Machine-learning estimates, not calculations

ML-r²SCAN+rVV10 run on FePt(100) (P4/mmm) on a WC(11-20) (P-6m2) substrate finished: W_sep = 4.58 J/m2